Neural-network predictions for materials that may not exist (not calculations):

Task: estimate the ML model of a learned potential result for a-Fe₅₉Ga₁₁Sb₁₇Te₁₃.
Answer: dens. 4.84 g cm⁻³

Q: What does ML-r2SCAN+rVV10 with HSE06 band edges give for a film of Au(111) on BaCu₂S₂(001), lattice match 2 (remark: this method failed a lab check)?
A: The Schottky barrier height for electrons is 1.54 eV.